ML-r²SCAN gives Zn14TiCu [Amm2, no. 38] a formation energy of -0.04 eV per atom.
ML-r²SCAN+rVV10 with HSE06 band edges gives a film of R-3m Ba2NF (10-11) on Fm-3m Mg2Si (111) a valence offset (film less substrate) of -1.22 eV.
ML-r²SCAN gives Mg5Ga [P-62m] a formation energy of -0.02 eV per atom.
ML-r²SCAN gives the (110) surface of NbFe2Ni [P4/mmm] a work function of 4.24 eV.